These calculated values have been blurred a little, so none is exact

At the approximate HSE06 level, a Cu interstitial defect neighboring N at the O position in baddeleyite-type HfO$_2$ shows a (+2/+4) level relative to the valence band maximum of 1 eV.